Output of a DFT surrogate for possibly hypothetical materials (not first-principles results):

Crystal & Symmetry & Functional & Interband contribution to ε$_2$ at 1.5 eV \\
\hline
Sr2Pd7Zr & P-4m2 & ML-r²SCAN & 22.4 \\
Ca$_3$Rh$_3$In & R-3m, rhombohedral & ML-r²SCAN & 22.1 \\
MgNiGa$_2$ & Cmcm, orthorhombic & ML-r²SCAN & 19.9 \\
HfMo$_6$Zn$_5$ & Cmmm, orthorhombic & ML-r²SCAN & 34.0 \\
Sr$_{10}$Ca$_5$Ga$_3$Se$_3$ & C2/m, monoclinic & ML-r²SCAN & 13.5 \\
La$_3$Mn$_4$Ag$_2$Pd$_2$ & P6/mmm, hexagonal & ML-r²SCAN & 23.4 \\
Ni5Pt2Ga2 & C2/m & ML-r²SCAN & 29.6 \\
AlCrMn$_2$ & P4/mmm, tetragonal & ML-r²SCAN & 17.8 \\
NbNiAuZn & P4mm, tetragonal & ML-r²SCAN & 20.9 \\
Ni2Pd11InTe4 & P4/mmm & ML-r²SCAN & 32.8 \\
MgZn$_2$Al & Cmcm, orthorhombic & ML-r²SCAN & 51.3 \\
Nb3Ru2Si & Fd-3m & ML-r²SCAN & 41.7 \\
Ca$_8$RuAg$_2$ & C2/m, monoclinic & ML-r²SCAN & 15.2 \\
Ca$_4$BaW$_5$ & P4/mmm, tetragonal & ML-r²SCAN & 18.2 \\
Ta3B2S & P63/mmc & ML-r²SCAN & 24.8 \\
ZnRhAu2 & C2/c & ML-r²SCAN & 24.1 \\
Ca$_2$Pd$_3$GeSi$_4$ & P-4m2, tetragonal & ML-r²SCAN & 18.9 \\
U$_2$Fe$_3$C$_4$ & P6$_3$/mmc, hexagonal & ML-r²SCAN & 26.4 \\
ScRh2Si4 & Cmcm & ML-r²SCAN & 19.7 \\
HfCo3Cu3Ag5 & Cmmm & ML-r²SCAN & 28.0 \\
In$_3$IrGa$_2$Ge$_3$ & P-62m, hexagonal & ML-r²SCAN & 50.3 \\
Y$_3$Ag$_4$Al$_7$ & Pbcm, orthorhombic & ML-r²SCAN & 30.3 \\
Sr2CaAgS4 & P2/m & ML-r2SCAN+rVV10 & 1.53 \\
Pb$_2$AsSe & R-3m, rhombohedral & ML-r²SCAN & 14.5 \\
V7Mn2Ni2 & Imm2 & ML-r²SCAN & 37.3 \\
MgTa$_5$Sn$_4$ & P4/mmm, tetragonal & ML-r²SCAN & 25.5 \\
Mg4Si3Cu & I4/mmm & ML-r²SCAN & 15.0 \\
Ti$_4$GaC$_2$S & P-6m2, hexagonal & ML-r²SCAN & 23.0 \\
Nb$_2$Cu$_4$AuSi$_3$ & P-4m2, tetragonal & ML-r²SCAN & 25.5 \\
TiZn3Cu5Au7 & P3m1 & ML-r²SCAN & 29.5 \\
ZrIrSi2 & Cmcm & ML-r²SCAN & 22.0 \\
SrTiLi$_2$Al & I-4m2, tetragonal & ML-r²SCAN & 21.6 \\